Source of all values: a machine-learned model estimating the named method's output, not calculations or measurements. Some random noise has been added.

What does estimated HSE06 give for the binding energy (neutral pair relative to its separate neutral parts, positive if bound) of the W monovacancy and the Cd_W substitutional defect side by side in monolayer WS₂? 0.78 eV.
As for the C–Mn complex (C_{F}–Mnᵢ) in calcium fluoride (#225), the binding energy E_b (neutral pair from neutral constituents, > 0 is attractive) with estimated HSE06 comes out at 7.1 eV.
Entry for substitutional F on the P site next to substitutional H on the P site in ZB InP: estimated HSE06 binding energy (positive if they attract) (between neutral defects) = 1.74 eV.
At the estimated HSE06 level, the defect binding energy (pair and separate parts all uncharged, positive means bound) for the P_S substitutional defect next to an adsorbed Fe atom in monolayer WS₂ is 2.8 eV.
For S occupying one Mo site immediately neighbouring O on the Mo sublattice in monolayer MoTe₂, the pair binding strength (energy by which the neutral pair lies below its separate neutral constituents) expected from estimated HSE06 is 1.4 eV.
For the binding energy for neutral defects (isolated defects minus complex) for the (Mo<sub>i</sub> + B<sub>Al</sub>) complex in theta-aluminum oxide, the estimated HSE06 value is 2.34 eV.
Modelling a gold–sulfur defect pair (Au_i–S_i) in zircon-type ZrSiO4 with estimated HSE06, one finds that the binding energy E_b for neutral pair from neutral constituents (energy released on pairing) is 1.40 eV.
The E_bind for neutral defects (isolated defects minus complex) for a nearest-neighbor Ru_{Sc}–V_{O} pair in cubic Sc2O3 (No. 206), according to estimated HSE06, is 0.8 eV.
We report the estimated HSE06 association energy (neutral pair from neutral constituents, isolated defects minus complex) for the (Be_{Si}–Mn_{Si}) defect complex in β-silicon nitride (P6_3/m, #176) as 2.3 eV.
For the N–B complex (N_i–B_N) in disilicon dinitride oxide (Cmc2_1), the Eb (neutral pair from neutral constituents, > 0 is attractive) expected from estimated HSE06 is 4.4 eV.
Entry for the Cl<sub>i</sub>-Sc<sub>Ga</sub> complex in GaP (gallium phosphide): estimated HSE06 binding energy (neutral defects, positive means attraction) = 1.1 eV.
In estimated HSE06, the binding energy (neutral defects, isolated defects minus complex) associated with a vacancy of Ca next to interstitial Mn in CaF2 (Fm-3m) is about 9.8 eV.
System: the Cu–Se complex (Cu$_\text{i}$–Se$_\text{O}$) in ZnO (zinc(II) oxide); functional: estimated HSE06; binding energy for neutral pair from neutral constituents (positive means attraction): about -0.1 eV.
Using estimated HSE06, we find that the pair binding energy for neutral pair from neutral constituents (positive = bound) for the F–Ni complex (F_{i}–Ni_{i}) in 3C-GaP is 1.8 eV.
Turning to substitutional Ta on the Si site complexed with the Cr interstitial in zircon (ZrSiO$_4$), the estimated HSE06 binding energy (positive if they attract) (between neutral defects) amounts to 0.5 eV.
The entry for the niobium-selenium pair (Nb<sub>i</sub>–Se<sub>P</sub>) in zinc-blende GaP (F-43m) records the estimated HSE06 binding energy E<sub>b</sub> (neutral defects, energy cost of separating the pair) as 0.1 eV.
The estimated HSE06 complex binding energy (neutral defects, positive means attraction) for the Sb_O–Al_i complex in HfO4Zr (Pc, an ordered alloy) is 1.3 eV.
